Machine-learning estimates, not calculations

{"compound": "Fm-3m Ag(100) on P6/mmm YCu5(10-10)", "method": "ML-r2SCAN+rVV10", "interface separation energy [J m⁻²]": 2.28}
{"compound": "ZnSnP2(100) [I-42d] covered by TiAl(110) [P4/mmm]", "method": "ML-r2SCAN+rVV10", "remark": "this method failed a lab check: work of separation", "interface separation energy [J m⁻²]": 2.12}